formula & method & electron injection barrier [eV] \\
\hline
Rh(111) in contact with zabuyelite-structured Li$_{2}$CO$_{3}$(001) & ML-r2SCAN+rVV10 with HSE06 band edges & 4.35 \\
Mo(110) in contact with scheelite-structured SrMoO$_{4}$(112) & ML-r2SCAN+rVV10 with HSE06 band edges & 0.79 \\
Na(110) on ZrO2(−111) (baddeleyite structure) & ML-r2SCAN+rVV10 with HSE06 band edges & 0.53 \\
Pd(111) in contact with B-type pentoxide-structured Ta$_{2}$O$_{5}$(111) & ML-r2SCAN+rVV10 with HSE06 band edges & 1.67 \\
Cu(111) in contact with ZrO$_{2}$(001) (baddeleyite type) & ML-r2SCAN+rVV10 with HSE06 band edges & 1.27 \\
Pd(001) in contact with ilmenite-structured MgTiO$_{3}$(10$\bar{1}$4) & ML-r2SCAN+rVV10 with HSE06 band edges & 1.69 \\
Ni(001) in contact with A-type sesquioxide-structured La$_{2}$O$_{3}$(0001) & ML-r2SCAN+rVV10 with HSE06 band edges & 1.94 \\
Sb(0001) in contact with TiO2-terminated cubic perovskite-structured SrTiO$_{3}$(001) & ML-r2SCAN+rVV10 with HSE06 band edges & 1.06 \\